Surrogate-model predictions

When migration of the palladium interstitial in monoclinic hafnia (q = +2) is calculated with surrogate DFT-HSE06, the migration barrier is 3.71 eV. We ran estimated DFT-r2SCAN on S migration by the vacancy mechanism in SiC in F-43m (3C, on Si's site, paired with a vacancy of Si, charge -2) and found that its migration barrier is 4.5 eV. When migration of the titanium interstitial in tetragonal zirconium dioxide (q = +3) is calculated with ML-predicted DFT-r2SCAN, the migration barrier is 2.33 eV.